Estimates for ideal, clean interfaces

With estimated r2SCAN+rVV10, we obtain for the Rh2P(110) (Fm-3m)/CaSnO3(100) (Pnma) interface (remark: this method failed a lab check: work of separation) an interface separation energy of 1.67 J/m^2.

Calculations on the BiO2(100) (C2/c)/InF3(01-12) (R-3c) interface with estimated r2SCAN+rVV10 yield an interface separation energy of 0.37 J/m^2.

Calculations on the BeSe(110) (F-43m)/Ga2O3(100) (C2/m) interface with estimated r2SCAN+rVV10 yield an interface separation energy of 0.28 J/m^2.

Calculations on the interface between TiAl(101) and Ru-terminated RuSi(111) (caesium chloride structure) with estimated r2SCAN+rVV10 (remark: this method has passed no lab check, and failed one on pairs that react) yield a work of interfacial separation per unit area of 4.04 J/m^2.

With estimated r2SCAN+rVV10, we obtain for Pm-3m ThTe(111) on Fd-3m MgAl2O4(111) (remark: this method failed a lab check: work of separation) an interface separation energy of 3.32 J/m^2.

Calculations on the CaSe(100) (Fm-3m)/AlInAs2(100) (P-4m2) [zincblende (110)] interface with estimated r2SCAN+rVV10 yield an interface separation energy of 0.36 J/m^2.

Calculations on the Ti2AlN(10-10) (P6_3/mmc)/BaMoO3(100) (Pm-3m) interface with estimated r2SCAN+rVV10 yield an interface separation energy of 1.95 J/m^2.

Calculations on the Cr5B3(001) (I4/mcm)/NbP(001) (I4_1md) interface with estimated r2SCAN+rVV10 yield an interface separation energy of 5.18 J/m^2.

Calculations on Fd-3m ZrW2(100) on Ibam SiSe2(010) with estimated r2SCAN+rVV10 (remark: this method failed a lab check: work of separation) yield an interface separation energy of 2.55 J/m^2.

Calculations on the ZrTe5(010) (Cmcm)/TaNi2(110) (I4/mmm) interface with estimated r2SCAN+rVV10 yield an interface separation energy of 1.63 J/m^2.

With estimated r2SCAN+rVV10, we obtain for the PdHg(101) (P4/mmm)/NbP(001) (I4_1md) interface an interface separation energy of 3.18 J/m^2.

With estimated r2SCAN+rVV10, we obtain for the HoRh(110) (Pm-3m)/ScRh3(111) (Pm-3m) interface an interface separation energy of 3.47 J/m^2.

With estimated r2SCAN+rVV10, we obtain for Fd-3m LaRu2(111) on Pm-3m NbRh3(111) an interface separation energy of 3.53 J/m^2.

Calculations on the Ag(100) (Fm-3m)/La(100) (Fm-3m) interface with estimated r2SCAN+rVV10 yield an interface separation energy of 2.05 J/m^2.

With estimated r2SCAN+rVV10, we obtain for the Ag3AsSe3(11-20) (R3c)/SnS(100) (Pnma) interface an interface separation energy of 0.4 J/m^2.

With estimated r2SCAN+rVV10, we obtain for Fm-3m Pt(111) on P-4m2 AlInP2(100) [zincblende (110)] (remark: this method failed a lab check: work of separation) an interface separation energy of 3.21 J/m^2.